Rough figures, taken from calculations and perturbed at random.

Result for the 1L-MoTe2/Zn (10-10) interface, approximate r2SCAN+rVV10 level, ideal work of separation (unrelaxed): about 0.59 J/m2.
Based on approximate dielectric-dependent hybrid + SOC, the conduction band step from AgSbO3 to K0.5Ag0.5SbO3 for AgSbO3/K0.5Ag0.5SbO3 on AgSbO3(001) (remark: this method failed a lab check: barrier for electrons) is estimated at 0.01 eV.
Applied to the CuAlTe2 (110) (I-42d)/CdSe (110) (F-43m) interface, approximate r2SCAN+rVV10 with HSE06 band edges gives the valence band step from CdSe to CuAlTe2 as 0.99 eV.
The predicted pair binding energy (E_F at the VBM, positive if bound) for the (V_Al + V_O) complex in corundum (aluminum oxide) (remark: v_Al–v_O(+3) can rearrange into a lower defect; the host may rearrange around v_Al–v_O(+3); v_Al(+3) can rearrange into a lower defect; the host may rearrange around v_Al(+3); v_Al can rearrange into a lower defect), using approximate HSE06 hybrid DFT, is about 0.61 eV.
The approximate PBE0 functional places the transition level ε(2+/+) measured from the VBM for the (Ti_Al + Zn_Al) complex in corundum (aluminum oxide) at 0.3 eV.
What does approximate HSE06 hybrid DFT give for the pair binding energy (neutral pair from neutral constituents, positive if bound) of the (Au_Si + Cr_i) complex in diamond cubic silicon (Fd-3m, No. 227)? about 1.8 eV.
The approximate r2SCAN+rVV10 with HSE06 band edges conduction band step from BAs to ZnS for the ZnS (110) (F-43m)/BAs (110) (F-43m) interface is about -0.18 eV.
As for the (La_Hf + N_O) complex in HfZrO4 (HZO) (Pc, No. 7, ordered alloy), the pair binding energy (La_Hf⁻ + N_O⁺ ⇌ (La_Hf–N_O)⁰, positive if bound) with approximate PBE0 comes out at about 0.55 eV.
Modelling Cu (interstitial) at the boundary between the Si0.5Ge0.5 layer and the underlying Si(110) (incorporated dose: 1.19x10^14 at/cm2) (remark: the alloy is an ordered stand-in) with approximate r2SCAN meta-GGA, one finds that the energy to move the dopant from the silicon interior to the Si0.5Ge0.5 interior is 0.2 eV.
The entry for Ga in place of Ge or Si at the interface of Ge on Si0.25Ge0.75(001) (1.59×10¹⁴ per cm²) (remark: the alloy is an ordered stand-in) records the approximate HSE06 hybrid DFT impurity energy at the interface relative to the Ge interior as about 0.11 eV.
For Ge on Si's site next to interstitial F in 4H-SiC (P63mc), the approximate HSE06 hybrid DFT pair binding energy (E_F at the CBM, positive if bound) is -0.18 eV.
